At the ML-r2SCAN+rVV10 level, Hf5Ge3(10-10) with a Ge(110) overlayer (remark: this method failed a lab check) shows a work of separation of 3.2 J m⁻².

According to ML-DFT (r2SCAN), Si3V/a-HfO2 (remark: a learned potential made the glass) has a work of adhesion W_ad for rigid separation of 1.7 J m⁻².

According to ML-r2SCAN with HSE06 band edges, a substitutional Ti impurity at the Y site in Y3O3P (#166) (remark: further charges may be stable) has a (+/0) donor level above the valence band of 1.3 eV.

At the ML-DFT (r2SCAN) level, CdZrSiO5 (C2/c) shows a m_h* of 3.0 m_0.

According to ML-DFT (r2SCAN), a dilute Ag solute in platinum (#139) has a dissolution energy from the elemental solute of 0.2 eV.

At the ML-DFT (r2SCAN) level, Ba12Al6In (Im-3) shows an estimated bandgap energy of 0.0 eV.

According to ML-r2SCAN+rVV10 with HSE06 band edges, NiGe(001) on a LaP(100) substrate (remark: this method failed a lab check) has an E_c − E_F at the interface of -0.4 eV.

At the ML-r2SCAN+rVV10 level, RuGe4 (#15) shows a heat of formation of -0.1 eV per atom.